Estimates for ideal, clean interfaces

Calculations on AlSb(100) [F-43m] on top of HfPdSn(100) [F-43m] with ML-predicted r²SCAN+rVV10 yield a work of separation of 2.55 J/m^2.
With ML-predicted r²SCAN+rVV10, we obtain for Pbam Y4C5(110) on Fm-3m Pd(100) a work of separation of 3.38 J/m^2.
Calculations on Fe(111) [Im-3m] on top of HfTe2(0001) [P-3m1] with ML-predicted r²SCAN+rVV10 yield a work of separation of 1.81 J/m^2.
Calculations on P63mc MoN(10-10) on P-3m1 MgI2(01-11) with ML-predicted r²SCAN+rVV10 (remark: this method failed a lab check: work of separation) yield a work of separation of 0.75 J/m^2.
With ML-predicted r²SCAN+rVV10, we obtain for P4/mmm FePt(001) on R3m NiS(11-20) a work of separation of 3.37 J/m^2.
With ML-predicted r²SCAN+rVV10, we obtain for LaCd(110) [Pm-3m] on top of NbN(100) [Fm-3m] a work of separation of 1.85 J/m^2.
Calculations on P63/mmc Ru(0001) on I-42d ZnSiAs2(110) with ML-predicted r²SCAN+rVV10 (remark: this method failed a lab check: work of separation) yield a work of separation of 2.74 J/m^2.
Calculations on Cmc21 Si2N2O(100) on Fm-3m HfO2(110) with ML-predicted r²SCAN+rVV10 yield a work of separation of 1.24 J/m^2.
Calculations on ZrMo2(111) [Fd-3m] on top of GaP(110) [F-43m] with ML-predicted r²SCAN+rVV10 (remark: this method failed a lab check: work of separation) yield a work of separation of 3.2 J/m^2.
With ML-predicted r²SCAN+rVV10, we obtain for Ge2ON2(110) [Cmc2_1] on top of MgAl2O4(111) [Fd-3m] a work of separation of 2.75 J/m^2.
Calculations on a Cu(111) coating on SrO(110) with ML-predicted r²SCAN+rVV10 (remark: this method failed a lab check: a work of adhesion's change between two substrates) yield a work of separation of 1.26 J/m^2.
Calculations on a RuAl(110) coating on Mo-terminated Mo3Si(110) with ML-predicted r²SCAN+rVV10 (remark: this method has passed no lab check, and failed one on pairs that react) yield a work of separation of 4.39 J/m^2.
With ML-predicted r²SCAN+rVV10, we obtain for AuSn(10-11) [P6_3/mmc] on top of Nb3B2(110) [P4/mbm] a work of separation of 3.09 J/m^2.
With ML-predicted r²SCAN+rVV10, we obtain for Co2MnSn(100) [Fm-3m] on top of HfB2(10-11) [P6/mmm] a work of separation of 4.39 J/m^2.
With ML-predicted r²SCAN+rVV10, we obtain for I4/mmm Sr4P2O(001) on P3121 AlAsO4(10-12) a work of separation of 2.63 J/m^2.
Calculations on Ti2O(0001) [P-3m1] on top of NbN(10-10) [P-6m2] with ML-predicted r²SCAN+rVV10 yield a work of separation of 5.03 J/m^2.
With ML-predicted r²SCAN+rVV10, we obtain for Pt(110) [Fm-3m] on top of Pd2B(101) [Pnnm] a work of separation of 4.07 J/m^2.
Calculations on PrHg(111) [Pm-3m] on top of 4H SiC(0001)B with ML-predicted r²SCAN+rVV10 (remark: this method failed a lab check: work of separation) yield a work of separation of 3.36 J/m^2.
Calculations on ScSi(010) [Cmcm] on top of Hf2N2S(0001) [P-3m1] with ML-predicted r²SCAN+rVV10 (remark: this method failed a lab check: work of separation) yield a work of separation of 1.55 J/m^2.
With ML-predicted r²SCAN+rVV10, we obtain for CrB4(100) [Pnnm] on top of HgIn(11-20) [R-3m] a work of separation of 2.4 J/m^2.
Calculations on P4/mbm V3B2(201) on P6/mmm NbAu2(11-20) with ML-predicted r²SCAN+rVV10 yield a work of separation of 4.44 J/m^2.
Calculations on Cmcm YGe(010) on P-4m2 InGaAs2(001) [zincblende (100)] with ML-predicted r²SCAN+rVV10 (remark: this method failed a lab check: work of separation) yield a work of separation of 1.87 J/m^2.
Calculations on PrMg(110) [Pm-3m] on top of InS(010) [Pnnm] with ML-predicted r²SCAN+rVV10 (remark: this method failed a lab check: work of separation) yield a work of separation of 2.26 J/m^2.
With ML-predicted r²SCAN+rVV10, we obtain for AlGa3N4(010) [Cm] [wurtzite (11-20)] on top of PrN(100) [Fm-3m] a work of separation of 2.16 J/m^2.
Calculations on TbVO4(100) [I4_1/amd] on top of GdVO4(100) [I4_1/amd] with ML-predicted r²SCAN+rVV10 yield a work of separation of 1.6 J/m^2.
Calculations on Im-3m K(110) on Ia-3 Gd2O3(110) with ML-predicted r²SCAN+rVV10 (remark: this method failed a lab check: work of separation) yield a work of separation of 1.29 J/m^2.
With ML-predicted r²SCAN+rVV10, we obtain for Ta2C(0001) [P-3m1] on top of Ba3Nb2O8(01-12) [R-3m] (remark: this method failed a lab check: work of separation) a work of separation of 1.08 J/m^2.
Calculations on Zr2Ni(110) [I4/mcm] on top of LaB6(111) [Pm-3m] with ML-predicted r²SCAN+rVV10 yield a work of separation of 2.99 J/m^2.
With ML-predicted r²SCAN+rVV10, we obtain for AuSn(10-11) [P6_3/mmc] on top of BaS(100) [Fm-3m] (remark: this method failed a lab check: work of separation) a work of separation of 0.75 J/m^2.
With ML-predicted r²SCAN+rVV10, we obtain for NaMgF3(010) [Pnma] on top of BiGaO3(001) [Pcca] a work of separation of 0.98 J/m^2.
With ML-predicted r²SCAN+rVV10, we obtain for TiTc(110) [Pm-3m] on top of CuGaSe2(101) [I-42d] (remark: this method failed a lab check: work of separation) a work of separation of 2.23 J/m^2.
With ML-predicted r²SCAN+rVV10, we obtain for TiN(001) on PbWO4(101) (scheelite structure) (remark: this method failed a lab check: a work of adhesion's change between two substrates) a work of separation of 0.96 J/m^2.